Estimated by a model fitted to DFT

Compound & Theory & Remark & Work of separation [J/m²] \\
\hline
cubic TiTc(110)/tetragonal Mo$_3$B$_2$(110) & estimated r2SCAN+rVV10 & - & 6.6 \\
cubic LiTl(110)/orthorhombic Ag$_2$SO$_4$(011) & estimated r2SCAN+rVV10 & this method failed a lab check: work of separation & 1.8 \\
cubic Co$_2$MnGe(100)/tetragonal ZnGeAs$_2$(100) & estimated r2SCAN+rVV10 & this method failed a lab check: work of separation & 2.7 \\
cubic TaC(100)/tetragonal ZrAl$_3$(001) & estimated r2SCAN+rVV10 & - & 2.1 \\
cubic TiTc(110)/hexagonal Ru(0001) & estimated r2SCAN+rVV10 & - & 5.5 \\
hexagonal MoSe$_2$(0001)/trigonal Ag$_2$BaS$_2$(0001) & estimated r2SCAN+rVV10 & - & 0.5 \\
cubic PrMg$_2$(110)/tetragonal Ba$_2$Nb$_5$O$_9$(001) & estimated r2SCAN+rVV10 & - & 1.9 \\
tetragonal HfH$_2$(112)/cubic Cr(110) & estimated r2SCAN+rVV10 & - & 2.8 \\
hexagonal Hf$_5$Al$_3$N(10$\bar{1}$1)/cubic Ir(111) & estimated r2SCAN+rVV10 & - & 4.8 \\
P21/c MoO2(100) on Pnna BiTaO4(010) & estimated r2SCAN+rVV10 & this method failed a lab check: work of separation & 1.3 \\
trigonal Ta$_2$C(01$\bar{1}$1)/cubic ZrIr$_3$(100) & estimated r2SCAN+rVV10 & - & 5.9 \\
cubic Cu(111)/hexagonal Ti$_2$GaC(0001) & estimated r2SCAN+rVV10 & - & 4.3 \\
cubic YPt$_2$(100)/trigonal Sb$_2$Te(0001) & estimated r2SCAN+rVV10 & - & 1.7 \\
orthorhombic Ba$_3$GeO(010)/tetragonal ZnAl$_2$Se$_4$(100) & estimated r2SCAN+rVV10 & - & 0.8 \\
Pnma SrRuO3(010) on P-6m2 WC(10-10) & estimated r2SCAN+rVV10 & - & 2.9 \\
cubic Ca(111)/hexagonal ThNi$_2$(0001) & estimated r2SCAN+rVV10 & - & 3.1 \\
hexagonal Os(10$\bar{1}$1)/cubic TaC(100) & estimated r2SCAN+rVV10 & - & 3.9 \\
tetragonal MnPt(110)/monoclinic Te$_2$O$_5$(001) & estimated r2SCAN+rVV10 & this method failed a lab check: work of separation & 1.6 \\
Im-3m Cr(111) on Fm-3m MgO(100) & estimated r2SCAN+rVV10 & this method failed a lab check: work of separation & 1.4 \\
cubic Rh(110)/hexagonal Ta$_2$GaC(0001) & estimated r2SCAN+rVV10 & - & 6.2 \\
orthorhombic ZrSi(001)/trigonal BaMg$_2$P$_2$(0001) & estimated r2SCAN+rVV10 & this method failed a lab check: work of separation & 1.2 \\
hexagonal Hf(10$\bar{1}$0)/tetragonal Nb$_5$Se$_4$(100) & estimated r2SCAN+rVV10 & - & 1.8 \\
cubic Pt(100)/tetragonal CuInS$_2$(110) & estimated r2SCAN+rVV10 & this method failed a lab check: work of separation & 2.1 \\
I4/m Ti5Te4(100) on Pnma IrGe(011) & estimated r2SCAN+rVV10 & - & 1.3 \\